Machine-learning estimates, not calculations

| crystal | symmetry | system | functional | remark | result |
|---|---|---|---|---|---|
| monoclinic ZrO2 | #14 | Mn_Zr–As_O complex | ML-predicted HSE | shallow levels aren't counted | triple acceptor level (2−/3−) above E_v 3.66 eV |
| β-Ga2O3 | C2/m | Mg on Ga's site next to interstitial Na | ML-HSE | shallow levels aren't counted | donor level (+/0) below E_c 3.74 eV |
| diamond-cubic C | #227 | migration of the Pd interstitial, charge state +1 | ML-predicted HSE | - | migration barrier 2.57 eV |
| alpha-Al2O3 | #167 | S_O–Li_Al complex | ML-HSE | - | pair binding energy (Li_Al^{×} + S_O^{••} → (Li_Al–S_O)^{••}, positive if bound) 4.31 eV |
| Si | - | F_i–Cr_i complex | ML-predicted HSE | shallow levels aren't counted | transition level (2+/0) above E_v 0.24 eV |
| anatase (TiO2) | - | Y_Ti–Al_Ti complex | ML-HSE | - | pair binding energy (Al_Ti′ + Y_Ti^{•} → (Al_Ti–Y_Ti)^{×}, positive if bound) 0.7 eV |
| zinc-blende ZnS | F-43m | Ga on Zn's site next to Sr on Zn's site | ML-predicted HSE | - | pair binding energy (Ga_Zn′ + Sr_Zn^{×} → (Ga_Zn–Sr_Zn)′, positive if bound) 0.16 eV |
| ZnO | - | vacancy-assisted diffusion of substitutional Nb on Zn sites, charge state +1 | ML-r²SCAN | - | migration barrier 1.79 eV |